Estimates from a network trained on simulations for real and hypothetical materials (not calculations).

| compound | space group | method | daylight through a 10 nm film [%] |
|---|---|---|---|
| In4Ga2Br | C2/m | ML-r2SCAN | 15.2 |